All results below come from a machine-learned surrogate that estimates what the named method would give; none is a calculation or measurement. Some random noise has been added.

Entry for silicon containing a single F atom replacing Si and interstitial Pd as nearest neighbours: estimated HSE06 binding energy (cost of moving the two defects far apart, all species neutral) = about 2.5 eV.
Within estimated HSE06, the pair binding energy for a single Ti atom replacing Ge and an extra Hf atom between lattice sites side by side in Ge (Fd-3m) (remark: all defects neutral) comes to 1.2 eV.
Estimated HSE06 incremental binding energy (separate cluster and interstitial minus the combined complex, all neutral) for the defect in germanium made by adding F at an interstitial site to a vacancy whose nearest neighbours include two Sb: 1.6 eV.
In the case of a single Cr interstitial held at a vacant site bordered by two Sn in substitutional positions in Ge, the sequential binding energy (energy with which the preformed neutral cluster holds one further neutral interstitial) from estimated HSE06 is 2.35 eV.
